Rb$_2$Sr$_{24}$TlBi$_{15}$SbBr$_9$ in P$\bar{1}$, no. 2 by ML-r²SCAN+rVV10 -> effective mass (holes) 1.40 m_e
SiC(10$\bar{1}$0) (4H structure)/CoAl(110) interface by ML-r²SCAN+rVV10 with HSE06 band edges -> n-type barrier height 1.65 eV
NiFe$_8$Te$_8$ in Cmm2, no. 35 by ML-r2SCAN meta-GGA -> bulk elastic modulus 28.5 GPa
SrFe$_4$O$_7$(101) surface in C2/c, no. 15, from the bulk band edges by ML-r²SCAN+U -> ionization energy 6.06 eV
Mo3S4 on AlSb(001) by ML-r²SCAN with HSE06 band edges (remark: this method failed a lab check) -> n-type barrier height 1.02 eV
PtSi$_{15}$O$_{32}$ in C2, no. 5 by ML-r2SCAN meta-GGA -> formation energy per atom -2.80 eV atom⁻¹
V$_{17}$Si$_{11}$Ge$_2$(011) surface in P1, no. 1 by ML-r2SCAN meta-GGA -> work function φ 4.32 eV
Ra$_2$ZnSi$_2$O$_7$ in P4$_2$/mnm, no. 136 by ML-r2SCAN meta-GGA -> r2SCAN-calculated ε$_{inf}$ 3.02
Mn5FeCo6 in Cmmm, (111) surface by ML-r2SCAN meta-GGA -> work function φ 4.08 eV
VPO$_4$ in Pnna, no. 52 by ML-HSE06 hybrid DFT -> formation energy per atom -2.46 eV atom⁻¹
a-SiO$_2$/(Nd,Ta)O$_x$/a-HfO$_2$ (Nd:Ta = 75:25 in the interlayer) by ML-r2SCAN meta-GGA (remark: a learned potential made the glass; this method failed a lab check; the HfO2 is largely crystalline) -> threshold voltage shift -0.426 V
I-42m Zr3GeO8(001) on P42/mnm GeO2(100) by ML-r²SCAN+rVV10 with HSE06 band edges -> VBM of Zr$_3$GeO$_8$ relative to GeO$_2$ -0.20 eV
CoAl$_4$B$_2$O$_{10}$ in P2$_1$/c, no. 14 by ML-r²SCAN+U -> bulk elastic modulus 235 GPa
Ag$_2$Cr$_3$TaS$_8$ in Pm, no. 6 by ML-r2SCAN meta-GGA (remark: without LO-TO splitting) -> highest-frequency Γ mode without LO–TO splitting 393 cm^-1
Fm$\bar{3}$m BaSe(100)/Fm$\bar{3}$m Mg$_2$Si(110) by ML-r²SCAN+rVV10 (remark: this method failed a lab check) -> W$_{sep}$ 0.60 J m-2
Y$_{12}$ZnCo$_3$Ag$_9$Pt$_3$ in R$\bar{3}$m, no. 166 by ML-r2SCAN meta-GGA -> elastic shear modulus 31.1 GPa
SrZn$_2$P$_2$ in P$\bar{3}$m1, no. 164, V$_{\mathrm{P}}$ by ML-r²SCAN with HSE06 band edges (remark: further charges may be stable) -> (0/-) level relative to the valence band maximum 1.18 eV
Immm V$_3$B$_4$(001)/R$\bar{3}$m Ca$_2$PI(10$\bar{1}$4) by ML-r²SCAN+rVV10 (remark: this method failed a lab check) -> W$_{sep}$ 1.47 J m-2
CoNbP metallic glass (atomic ratio Co:Nb:P = 70:4:26) by ML-r2SCAN meta-GGA (remark: a learned potential made the glass) -> mass density 7.92 g/cm^3
Zr$_2$WRe$_3$ in P6$_3$/mmc, no. 194 by ML-r²SCAN+rVV10 -> formation energy per atom -0.35 eV atom⁻¹
Sc$_4$SnGe$_2$(110) surface in I$\bar{4}$2d, no. 122 by ML-r2SCAN meta-GGA -> surface energy σ 1.32 J m-2
K$_2$Pb$_2$Si$_2$O$_7$ in P$\bar{3}$m1, no. 164 by ML-r²SCAN, quasi-harmonic to first order -> mean linear thermal expansion coefficient at room temperature from r2SCAN 13.3 ppm/°C
NaBiIn4S8 in R3m by ML-r²SCAN and r²SCAN+rVV10 -> electronic dielectric constant 6.93
ScHf4C5 in R-3m by ML-DFT (PBEsol) -> electrical resistivity at 300 K 10.5 micro-ohm cm
C$_{14}$H$_{10}$ClNO$_3$S(01$\bar{1}$) surface in P$\bar{1}$, no. 2, from the bulk band edges by ML-HSE06 hybrid DFT -> ionization energy 6.24 eV
I$\bar{4}$2d CuBS$_2$(110) grown on Fm$\bar{3}$m Li$_2$Te(111) by ML-r²SCAN+rVV10 with HSE06 band edges -> VBM of CuBS$_2$ relative to Li$_2$Te -1.10 eV
LiTlZnSe$_2$ in C2/m, no. 12 by ML-r²SCAN+rVV10 -> bulk elastic modulus 30.8 GPa
Pb(111) on La-ended La2SiO5(010) (X1 oxyorthosilicate structure) by ML-r²SCAN+rVV10 (remark: this method failed a lab check) -> W$_{sep}$ 0.49 J m-2
KNaMg$_2$Zn$_2$Ir$_2$O$_{12}$ in P$\bar{1}$, no. 2 by ML-r2SCAN meta-GGA -> estimated energy band gap 0.00 eV
P6$_3$/mmc Ti$_3$Al(0001)/Fm$\bar{3}$m SrO(100) by ML-r²SCAN+rVV10 with HSE06 band edges (remark: this method failed a lab check) -> n-type barrier height 0.44 eV
RbTl$_2$VBr$_6$ in R$\bar{3}$, no. 148 by ML-r²SCAN+U (remark: without LO-TO splitting) -> highest-frequency Γ mode without LO–TO splitting 229 cm^-1
HfPd$_2$O$_6$ in C2/c, no. 15, Pd$_{\mathrm{Hf}}$ by ML-r²SCAN with HSE06 band edges (remark: further charges may be stable) -> (+/0) level relative to the valence band maximum 0.65 eV